amorphous SiScOx (Si:Sc = 65:35)
functional: an ML model of a learned potential
dens.: 2.65 g/cm3

amorphous Sb–Se–S (38 at.% Sb, 15 at.% Se and 47 at.% S)
functional: an ML model of a learned potential
dens.: 4.34 g/cm3

amorphous Al45Si42La13 oxynitride with 40% N
functional: an ML model of a learned potential
dens.: 3.51 g/cm3

amorphous AlSrSiTiOx (Al:Sr:Si:Ti = 50:33:10:7)
functional: an ML model of a learned potential
dens.: 3.42 g/cm3

amorphous Si58La25Sr17 oxide
functional: an ML model of a learned potential
dens.: 3.81 g/cm3

amorphous Si-Ta-O-N (cation ratio Si:Ta = 96:4, N/(N+O) = 0.25)
functional: an ML model of a learned potential
dens.: 2.73 g/cm3

amorphous As46Ge15Sb8Te25Se6
functional: an ML model of a learned potential
dens.: 5.10 g/cm3

amorphous Si-Sc-Al-O-N (cation ratio Si:Sc:Al = 63:23:14, N/(N+O) = 0.27)
functional: an ML model of a learned potential
dens.: 2.86 g/cm3

amorphous Ti-Ga-O-N (cation ratio Ti:Ga = 66:34, N/(N+O) = 0.32)
functional: an ML model of a learned potential
dens.: 4.59 g/cm3

amorphous As95Y5 oxynitride with 23% N
functional: an ML model of a learned potential
dens.: 4.03 g/cm3

amorphous SiSrAlOx (Si:Sr:Al = 52:25:23)
functional: an ML model of a learned potential
dens.: 2.98 g/cm3

amorphous As–Se (35 at.% As and 65 at.% Se)
functional: an ML model of a learned potential
dens.: 4.23 g/cm3

amorphous MgAlTaOx (Mg:Al:Ta = 52:38:10)
functional: an ML model of a learned potential
dens.: 3.79 g/cm3

amorphous Si–As–Se (10 at.% Si, 59 at.% As and 31 at.% Se)
functional: an ML model of a learned potential
dens.: 4.06 g/cm3

amorphous Si-Y-Mg-O-N (cation ratio Si:Y:Mg = 50:32:18, N/(N+O) = 0.17)
functional: an ML model of a learned potential
dens.: 3.61 g/cm3

amorphous Si-La-O-N (cation ratio Si:La = 86:14, N/(N+O) = 0.1)
functional: an ML model of a learned potential
dens.: 2.91 g/cm3

amorphous Ta36Sb31Sc25Al8 oxynitride with 38% N
functional: an ML model of a learned potential
dens.: 6.00 g/cm3

amorphous Ge–As–Se (30 at.% Ge, 11 at.% As and 59 at.% Se)
functional: an ML model of a learned potential
dens.: 4.21 g/cm3

amorphous AlLaSiYOx (Al:La:Si:Y = 74:14:6:6)
functional: an ML model of a learned potential
dens.: 3.66 g/cm3

amorphous Ge30Si7S63
functional: an ML model of a learned potential
dens.: 2.62 g/cm3

amorphous Sb14S19Te4Se63
functional: an ML model of a learned potential
dens.: 4.27 g/cm3

amorphous Al63Sc20Si17 oxide
functional: an ML model of a learned potential
dens.: 2.97 g/cm3

amorphous In25Ge17Sb3Te46Se9
functional: an ML model of a learned potential
dens.: 5.45 g/cm3

amorphous Ge–Si–Sb–Te (21 at.% Ge, 12 at.% Si, 18 at.% Sb and 49 at.% Te)
functional: an ML model of a learned potential
dens.: 5.19 g/cm3